Machine-learned estimates follow: all values approximate what the named method would give, and none is a calculation or measurement. Some random noise has been added.

According to ML-estimated r²SCAN+rVV10, the work of separation (relaxed separated slabs minus the joined interface, per unit area, with the impurity on its preferred side) for a layer of Be(0001) on a substrate of KBr(110) (rock salt type) with B at a coverage of 1/3 ML sandwiched between them (remark: this method failed a lab check: a work of adhesion's change between two substrates) equals 0.5 J/m2.
Here the best-site segregation energy for a single vanadium interstitial placed at the amorphous Nb2O5-on-Si(001) interface (remark: an idealized interface; a learned potential made the glass) is given by ML-estimated DFT-r2SCAN as -0.3 eV.
Going by ML-estimated DFT-HSE06, the binding energy (positive if they attract) (between neutral defects) for H on O's site next to interstitial Mo in wurtzite ZnO (P63mc) should be 1.6 eV.
For Mo(110) deposited over F at a dose of 3.6e14 cm^-2 on NbB(010) (CrB type) (remark: this method has passed no lab check, and failed one on pairs that react), we find the ML-estimated r²SCAN+rVV10 relaxed film-substrate work of separation to be 3.31 J/m2.
Based on ML-estimated DFT-HSE06, the pair binding energy for neutral pair from neutral constituents (energy cost of separating the pair) for interstitial Hf next to interstitial N in diamond-cubic Ge (Fd-3m) is estimated at 2.9 eV.
Next is Au_Ge-Hfᵢ in zinc-blende Si₀.₅Ge₀.₅ (F-43m, atomically ordered alloy), where ML-estimated DFT-HSE06 puts the complex binding energy for neutral pair from neutral constituents (energy cost of separating the pair) at about 2.0 eV.
For an interstitial Nb atom placed at the Y3Si5 (AlB2 type with ordered vacancies)-on-Ge(001) interface (remark: an idealized interface), ML-estimated DFT-r2SCAN gives the segregation energy as -1.8 eV.
Here the bulk-to-interface segregation energy for the Y3Si5/Ge(001) interface with one Cr atom in an interstitial position (remark: an idealized interface) is given by ML-estimated DFT-r2SCAN as -3.1 eV.
With the ML-estimated r²SCAN+rVV10 functional, the relaxed separation energy per unit area for the Pt(111)/SiO2(101) (α-cristobalite structure) junction incorporating F at a dose of 1.1e15 cm^-2 (remark: this method failed a lab check: a work of adhesion's change between two substrates) works out to about 0.5 J/m2.
As for Te on a host lattice site at the buried interface of LaSi-covered Ge(110) (remark: an idealized interface), the interface segregation energy with ML-estimated DFT-r2SCAN comes out at about -2.8 eV.
According to ML-estimated DFT-r2SCAN, the relaxed separation work (lower of the values for leaving the impurity on the film or on the substrate) for an overlayer of Ni(111) on HfSiO4(100) (zircon type) with O at a coverage of 0.73 ML at the buried interface (remark: not checked against measurements) equals 0.2 J/m2.
With the ML-estimated DFT-HSE06 functional, the neutral-interstitial binding energy for vanadium at an interstitial site attached to a vacancy whose nearest neighbours include three Se in Si works out to about 1.13 eV.
For a system consisting of the Ru_i defect held at the dopant-decorated vacancy In3V in α-Ge, the ML-estimated DFT-HSE06 interstitial trapping energy (energy before capture minus energy after, neutral charge states throughout) is about 1.7 eV.
The interface segregation energy (lowest-energy interface site minus semiconductor bulk site) obtained with ML-estimated DFT-r2SCAN for interstitial Fe where RhSn (relaxed from COD 1538742) meets Si(111) (remark: an idealized interface) is -2.7 eV.
Based on ML-estimated DFT-r2SCAN, the dopant segregation energy for the Be-on-Ge substitution at the interface between Zr5Ge3 (Mn5Si3 type) and Ge(110) (remark: an idealized interface) is estimated at -0.4 eV.
For a single B interstitial attached to a vacancy decorated with three Sn on adjacent substitutional sites in diamond cubic Si (#227), the ML-estimated DFT-HSE06 interstitial detachment energy (cost of moving the added interstitial far from the cluster, all species neutral) is 5.3 eV.
The predicted trap binding energy (last interstitial only, all species neutral, positive if trapped) for a vacancy decorated with two Be on adjacent substitutional sites in α-germanium with interstitial O attached, using ML-estimated DFT-HSE06, is 2.9 eV.
